ML estimates for known or invented materials

| Formula | Symmetry | Method | Electron effective mass [m₀] |
|---|---|---|---|
| Ta2MoO6 | P-31m | ML-r2SCAN+U | 1.53 |